* Sr$_{5}$MgTe$_{4}$Se$_{2}$S [P$\bar{3}$m1]: ML-r2SCAN+rVV10 vibrational free energy F$_{vib}$ at T = 100 K 14 meV per atom